(010) Tl3GeTe3 surface [No. 2] by ML-r²SCAN → surface energy per unit area 0.14 J/m^2
(331) MgRh2Ge surface [No. 225] by ML-r2SCAN+rVV10 → surface energy per unit area 1.78 J/m^2